{"compound": "PbSb2O6", "space_group": "Cc", "system": "Pb_Sb + Sb_Pb antisite pair, charge: 0", "method": "ML-r²SCAN", "energy to exchange two nearby atoms [eV]": 2.49}
{"compound": "Y3Pb2N", "space_group": "P4132", "system": "Pb and Y on each other's sites, charge: 0", "method": "ML-r²SCAN", "energy to exchange two nearby atoms [eV]": 3.51}